# Learned estimates of DFT results for materials that may not exist (not simulated directly)

Mg4CuIn3 (P4/mmm) by ML-r2SCAN => lowest plasmon 12 eV
Li<sub>2</sub>GeSi<sub>2</sub> (C2/m, no. 12) by ML-r2SCAN => lowest plasmon 15 eV
PtYGe<sub>2</sub> (Immm, no. 71) by ML-r2SCAN => lowest plasmon 17 eV
IrRuTi<sub>2</sub> (Fm-3m, no. 225) by ML-r2SCAN => lowest plasmon 12 eV
Sc4Co3Sn4Ir3 (P-6) by ML-r2SCAN => lowest plasmon 16 eV
Y<sub>2</sub>SiIr<sub>3</sub>Ge<sub>4</sub> (P-4m2, no. 115) by ML-r2SCAN => lowest plasmon 19 eV
WNbV<sub>2</sub> (Imma, no. 74) by ML-r2SCAN => lowest plasmon 11 eV
SnRhSm (P-62m, no. 189) by ML-r2SCAN => lowest plasmon 15 eV